ML-r2SCAN+rVV10 with HSE06 band edges gives BeSe(110) (F-43m) deposited on Ag2BaS2(0001) (P-3m1) an E_v(film) - E_v(substrate) of -0.94 eV.
an ML model of a dielectric-dependent hybrid + spin-orbit coupling predicts that β-Al1.5Ga0.5O3/β-AlGaO3 on β-Ga2O3(001) (remark: this method failed a lab check) has an E_v(first layer) - E_v(second layer) of -0.17 eV.
ML-DFT-r2SCAN predicts that B6Ba3CN2 (space group P4/mmm) has a compression modulus of 90 GPa.
ML-DFT-r2SCAN predicts that O5PtSrTe (space group P21/c) has an estimated VBM–CBM gap of 1.99 eV.